Values estimated by a neural network for known or invented materials (not simulated directly)

Pnma SrCaGe(001) on P4mm BaTiO3(100) by ML-r2SCAN+rVV10 with HSE06 band edges → valence offset (film less substrate) 3.26 eV
a-HfO<sub>2</sub> with a MoW overlayer by ML-DFT-r2SCAN (remark: a learned potential made the glass) → unrelaxed work of separation 2.77 J/m²
glassy 64.6ZnO-32.8ZrO<sub>2</sub>-2.6Ga<sub>2</sub>O<sub>3</sub> (mol%) by ML-DFT-r2SCAN (remark: a learned potential made the glass) → static dielectric constant 17.2
HfW2 on ZnS(110) by ML-DFT-r2SCAN → interface energy 0.54 J/m²
AgGa3As2Se2 [P-4m2], Sr on Ag's site by ML-r2SCAN with HSE06 band edges (remark: further charges may be stable) → transition level above valence band (+1/0) 0.95 eV
cubic LuNaCs<sub>2</sub>Cl<sub>6</sub>(111) surface [#225] by ML-DFT-r2SCAN → ionization energy 6.05 eV
K2SbO(P2O7) [P21/c] by ML-r2SCAN+U and HSE06 → static dielectric constant 7.6
triclinic Ru<sub>8</sub>CuSr<sub>7</sub>F<sub>48</sub> [#1], interchange of one Cu atom and one Ru atom, charge: 0 by ML-DFT-r2SCAN → energy to exchange two nearby atoms 1.33 eV
Ni(111) on YPO4(100) (zircon structure) by ML-r2SCAN+rVV10 with HSE06 band edges → electron barrier 3.74 eV
In<sub>0.0625</sub>Ga<sub>0.9375</sub>As<sub>0.0625</sub>Sb<sub>0.9375</sub>/gallium antimonide heterojunction, coherently strained to (110)-oriented CdTe by ML-HSE06 with spin–orbit coupling (remark: this method failed a lab check) → electron barrier from the first layer into the second 0.12 eV
Ti<sub>5</sub>P<sub>2</sub>Te<sub>4</sub> in bilayer form by ML-r2SCAN+rVV10 (remark: this method failed a lab check) → work of separation 0.379 J/m²
Y3Mg3CuAgHg [P-6] by ML-DFT-r2SCAN → shear modulus 26.3 GPa
Tc3Ir on amorphous HfO2 by ML-DFT-r2SCAN (remark: a learned potential made the glass) → unrelaxed work of separation 2.52 J/m²
glassy 58.4In<sub>2</sub>O<sub>3</sub>-18.6Al<sub>2</sub>O<sub>3</sub>-12.4SnO<sub>2</sub>-10.6WO<sub>3</sub> (mol%) by ML-r2SCAN+rVV10 (remark: a learned potential made the glass) → formation energy -2.10 eV/atom
rhombohedral Cs<sub>3</sub>B<sub>6</sub>H<sub>19</sub>Se [#146] by ML-r2SCAN+rVV10 → electron effective mass 0.94 electron masses
SnTePtN2O11 [P21/c] by ML-r2SCAN+rVV10 → bulk modulus 40.9 GPa
monoclinic Ti<sub>6</sub>Sr<sub>2</sub>O<sub>13</sub> [#12] by ML-r2SCAN+U and HSE06 → electronic permittivity 5.65
MgGeAsP [Cc] by ML-r2SCAN and r2SCAN+rVV10 → static dielectric constant 11.3
SrNiF<sub>6</sub>(10-10) (R-3m) grown on sodium iodide (100) (Fm-3m) by ML-r2SCAN+rVV10 (remark: this method failed a lab check) → work of separation 0.51 J/m²
hexagonal In<sub>2</sub>Hf<sub>2</sub>N(0001) surface [#194] by ML-DFT-r2SCAN → work function 4.04 eV
trigonal RhNi<sub>2</sub>Mn<sub>3</sub> [#164] by ML-DFT-r2SCAN → bulk modulus 167 GPa
glassy Al<sub>0.68</sub>Sr<sub>0.32</sub>O<sub>0.424</sub>N<sub>0.611</sub> by ML-r2SCAN+rVV10 (remark: a learned potential made the glass) → formation energy -2.07 eV/atom
TiRe(111) (Pm-3m) on tungsten trioxide (001) (P4/nmm) by ML-r2SCAN+rVV10 with HSE06 band edges (remark: this method failed a lab check) → electron barrier -0.86 eV
diamond(001)–Hf<sub>2</sub>Pd interface by ML-r2SCAN with HSE06 band edges (remark: this method failed a lab check) → electron barrier 3.93 eV